compound & space group & theory & log moment slope with log volume \\
\hline
La$_8$CuIn$_2$ & P$\bar{4}$3m, No. 215 & ML-r2SCAN meta-GGA & 6.0 \\
VPd$_4$Ag & Pmmm, No. 47 & ML-r2SCAN meta-GGA & 2.0 \\
Zr$_2$IrNi & P2$_1$/m, No. 11 & ML-r2SCAN meta-GGA & 5.1 \\
Zr$_6$H$_{18}$FeHgN$_4$O$_5$Sb$_2$ & P$\bar{1}$, No. 2 & ML-r²SCAN+rVV10 & 0.1 \\
Zr4Mn3FePd24 & P2/c & ML-r2SCAN meta-GGA & 0.2 \\
Y2CoIr4Zn3 & P-4m2 & ML-r2SCAN meta-GGA & 0.8 \\
Ni$_6$Zn$_5$Sn & Cmmm, No. 65 & ML-r2SCAN meta-GGA & 4.2 \\
EuHf7Te4O14 & Pnma & ML-r2SCAN meta-GGA & 0.0 \\
NiPt$_4$FeSb$_2$ & P4/mmm, No. 123 & ML-r2SCAN meta-GGA & 0.5 \\
In8Ga4Fe3 & Im-3m & ML-r2SCAN meta-GGA & 1.2 \\
Ba$_3$MnBi & Cm, No. 8 & ML-r²SCAN+rVV10 & 0.2 \\
Na$_2$SnFeTe$_2$O$_8$ & P2$_1$, No. 4 & ML-r²SCAN+U & 0.0 \\
RbCo2P2 & I4/mmm & ML-r2SCAN meta-GGA & 3.5 \\
W2CoGa5 & Amm2 & ML-r2SCAN meta-GGA & 4.0 \\
Mg$_3$Al$_3$Fe$_5$Ni$_{12}$ & P4/nmm, No. 129 & ML-r2SCAN meta-GGA & 0.6 \\
MgPRu$_4$W & P$\bar{6}$m2, No. 187 & ML-r2SCAN meta-GGA & 5.7 \\
EuSrH4 & Cmc21 & ML-r2SCAN meta-GGA & 0.0 \\
Cs$_3$FeH$_5$ & P2$_1$2$_1$2, No. 18 & ML-r2SCAN meta-GGA & 0.0 \\
Fe2RhV4 & P2/m & ML-r2SCAN meta-GGA & 2.8 \\
WCr$_2$O$_8$ & P$\bar{1}$, No. 2 & ML-r²SCAN+U+rVV10 & 0.1 \\
GdCuMn & P6$_3$/mmc, No. 194 & ML-r2SCAN meta-GGA & 0.2 \\
Ni2Co2O5 & Ima2 & ML-r²SCAN+U & 0.4 \\
Hf$_4$Fe$_3$Rh & R$\bar{3}$m, No. 166 & ML-r2SCAN meta-GGA & 3.0 \\
IrNi$_2$In$_2$ & I4/mmm, No. 139 & ML-r2SCAN meta-GGA & 4.8 \\
TiMnAu4Zn2 & P4/mmm & ML-r2SCAN meta-GGA & 0.4 \\
Zr$_4$FeNi & P4/mcc, No. 124 & ML-r2SCAN meta-GGA & 2.6 \\
InZnNiO$_6$ & C2/c, No. 15 & ML-r²SCAN+U & 0.9 \\
TiMoGa$_4$ & F$\bar{4}$3m, No. 216 & ML-r2SCAN meta-GGA & 5.0 \\
PtCo$_6$Si$_6$ & P6/mmm, No. 191 & ML-r2SCAN meta-GGA & 6.7 \\
SrFeW$_2$O$_8$ & C2/m, No. 12 & ML-r²SCAN+U & 0.0 \\